Properties predicted by machine learning for known or invented materials.

formula & symmetry & functional & remark & estimated band gap [eV] \\
\hline
BeGeO$_4$Rb$_2$ & Fddd, No. 70 & ML-HSE06 & - & 5.56 \\
Ag$_{26}$AsO$_{39}$P$_9$ & P4/nnc, No. 126 & ML-HSE06 & - & 1.40 \\
Ca$_2$MnNb$_2$O$_8$ & P-1, No. 2 & ML-HSE06 & - & 3.90 \\
GeTe$_2$ & I4/mcm, No. 140 & ML-HSE06 & - & 0.00 \\
PtBe16Hf8Lu7As32 & P2 & ML-HSE06 & - & 0.00 \\
Ge$_{17}$S$_2$ & P-4m2, No. 115 & ML-HSE06 & - & 0.53 \\
GaNaO$_4$Zr & Cm, No. 8 & ML-HSE06 & - & 4.94 \\
Ni$_3$PdTe$_{16}$Ti$_4$ & C2/m, No. 12 & ML-HSE06 & - & 0.00 \\
B$_{12}$Cs$_2$H$_{12}$ & P2$_1$/c, No. 14 & ML-HSE06 & - & 6.61 \\
ScSr$_3$Zn$_3$ & C2/m, No. 12 & ML-HSE06 & - & 0.00 \\
GdO$_{19}$Ta$_7$ & P-6c2, No. 188 & ML-HSE06 & - & 4.85 \\
CrF$_8$H$_2$K$_2$ & P2$_1$/c, No. 14 & ML-HSE06 & - & 3.35 \\
Ge$_3$Tb$_4$Te$_{12}$Tm$_2$ & C2/m, No. 12 & ML-HSE06 & 4f levels left out & 1.31 \\
La$_2$MgO$_4$ & P4/ncc, No. 130 & ML-HSE06 & - & 4.73 \\
ErPS4 & P-1 & ML-GW (G₀W₀@r2SCAN) & 4f levels left out & 3.79 \\
SrNd2Ti2Mg7 & I4/mmm & ML-HSE06 & 4f levels left out & 0.00 \\
BaO$_8$RaW$_2$ & C2/m, No. 12 & ML-PBE0 & - & 6.70 \\
S$_2$SeZn$_3$ & Cc, No. 9 & ML-HSE06 & - & 3.01 \\
Al3TaNb2O12 & C2/c & ML-HSE06 & - & 4.53 \\
BaNbRbSe$_4$ & P2$_1$/m, No. 11 & ML-HSE06 & - & 2.53 \\
ClF$_2$Sb & P-1, No. 2 & ML-HSE06 & - & 5.13 \\
Rb3Mg2I2Br5 & I4/mmm & ML-HSE06 & - & 4.20 \\
F$_3$InSn & Cmcm, No. 63 & ML-HSE06 & - & 2.06 \\
IrNaSSe & R3m, No. 160 & ML-HSE06 & - & 2.01 \\
PPdRbS$_4$ & C2/m, No. 12 & ML-HSE06 with spin-orbit coupling & - & 2.57 \\
Ca2In2As2Te & P63/mmc & ML-HSE06 & - & 0.77 \\
Mg2Be2As4S9 & I-4m2 & ML-G0W0 with spin-orbit coupling & - & 2.29 \\
In3P2 & P3m1 & ML-HSE06 & - & 0.00 \\
Au$_5$Cs$_3$OsRb$_2$Si$_2$ & Ibam, No. 72 & ML-HSE06 & - & 0.81 \\
BaEu2NiO5 & P4/mbm & ML-HSE06 & - & 2.37 \\
CCuOSe & R3m, No. 160 & ML-HSE06 & - & 1.41 \\
AgScSe$_5$Zn$_3$ & P3m1, No. 156 & ML-DD-RSH-CAM with spin-orbit coupling & - & 1.98 \\